Estimated by a model fitted to DFT

Crystal; Theory; Remark; Work of separation [J/m²]
TaSe₃ (10-2)/FeNi₃ (110) stack; ML-predicted r²SCAN+rVV10; -; 2.3
Cu (100)/RuTe₂ (110) stack; ML-predicted r²SCAN+rVV10; this method failed a lab check: work of separation; 2
NdHg (110)/MgAu (111) stack; ML-predicted r²SCAN+rVV10; -; 1.9
Pm-3m VIr3(100) on Cmce CoGe2(201); ML-predicted r²SCAN+rVV10; -; 4.6